Machine-learning estimates, not calculations

A Fe dopant on a Hf site complexed with the Li interstitial in monoclinic hafnium oxide (P2₁/c) was studied in ML-predicted HSE (remark: shallow levels aren't counted), where its transition level below conduction band (+2/+1) equals 5.3 eV. Within ML-estimated HSE, a Sn dopant on a Si site complexed with the O interstitial in 4H-silicon carbide (P6₃mc) (remark: shallow levels aren't counted) is found to have a transition level above valence band (0/-2) of 2.38 eV. Within estimated HSE, a C dopant on an Al site complexed with a F dopant on an O site in θ-alumina is found to have a binding energy (positive if they attract) (C_Al(-2) + F_O(-1) → C_Al–F_O(-3)) of 3.12 eV. Within estimated r²SCAN, diffusion of the Ca(Zr)-Va(Zr) complex in monoclinic zirconia (P2₁/c) (-6 charge state) is found to have a migration barrier of 2.52 eV. As on Si's site next to Pd on Si's site in diamond cubic Si (Fd-3m) was studied in surrogate HSE (remark: shallow levels aren't counted), where its transition level above valence band (0/-1) equals 1.02 eV. Within surrogate HSE, a Ti dopant on an In site complexed with the Fe interstitial in bixbyite indium oxide (Ia-3) (remark: shallow levels aren't counted) is found to have a transition level above valence band (+2/+1) of 2.15 eV.